README: all listed values are machine-learned estimates of what the stated method would give and should not be cited as calculations or measurements. Some random noise has been added.

We report the estimated r2SCAN solute segregation energy (energy with the dopant at its preferred interface site less that with it in the semiconductor) for Sb on a host lattice site placed at the YC2 (relaxed from COD 1532420)-on-Si(110) interface (remark: an idealized interface) as -1.32 eV.
Here the minimum segregation energy (interface minus semiconductor interior, at the most favourable site) for a single Si atom replacing Ge where Co meets Ge(110) (remark: an idealized interface) is given by estimated r2SCAN as about -0.1 eV.
Result for an interface between WNi4 and Si(111) containing substitutional Ga on the Si site (remark: an idealized interface), estimated r2SCAN level, bulk-to-interface transfer energy (dopant energy at the best interface site minus that in the semiconductor): about -1.0 eV.
The estimated r2SCAN+rVV10 number for the relaxed work of separation (impurity left on the energetically preferred surface) of Os(0001) bonded to C-ended WC(0001) (tungsten carbide structure) with 1/3 ML of C in between (remark: this method has passed no lab check, and failed one on pairs that react) is 3.77 J/m2.
According to estimated HSE06, the pair stabilization energy (energy saved by combining two neutral defects into a neutral complex) for Li on the Ge sublattice immediately neighbouring substitutional Na on the Ge site in Ge equals 2.1 eV.
As for ScB2(10-11) (aluminium diboride structure) covered first with 12.7 atoms/nm² of P and then with Ca(111) (remark: not checked against measurements), the relaxed separation work with estimated r2SCAN comes out at 1.39 J/m2.
Entry for an interface between LaSi2 (ThSi2 type) and SiGe(001) containing the Ni interstitial (remark: an idealized interface): estimated r2SCAN segregation energy per dopant atom = -1.7 eV.
Estimated HSE06 | Ag at a site normally held by Mo paired with Sb on the Mo sublattice at nearest-neighbour distance in bulk 2H-MoS2 | association energy (energy released on pairing, with all species neutral) | about 0.2 eV
Estimated HSE06 predicts the neutral-state binding energy for a substitutional Sb atom in the first coordination shell of Fe at an interstitial site in Si (Fd-3m) to be 0.2 eV.
The table lists the estimated r2SCAN relaxed interfacial work of separation for TiN(001) bonded to zinc blende-type SiC(110) with Ti at 0.33 monolayer coverage in between (remark: not checked against measurements) as 2.13 J/m².
With estimated HSE06, the pair dissociation energy (energy needed to split the neutral pair into isolated neutral defects) for the 1NN complex of one Au atom in an interstitial position with As occupying one O site in Y2O3 (Ia-3) is 2.0 eV.
Estimated segregation energy (dopant energy at the best interface site minus that inside the semiconductor) for the Ta2Co/Si(001) interface with Te substituting for Si (remark: an idealized interface) (estimated r2SCAN): -1.7 eV.
In estimated r2SCAN+rVV10, the relaxed interfacial work of separation associated with an overlayer of Mo(110) on HfO2(100) (polar orthorhombic hafnia structure) with F at 0.82 monolayer coverage at the buried interface (remark: this method failed a lab check: a work of adhesion's change between two substrates) is 1.34 J/m².
The table lists the estimated r2SCAN best-site segregation energy for the Ni_i defect at the interface between Hf3Si2 and Si(111) (remark: an idealized interface) as -1.5 eV.
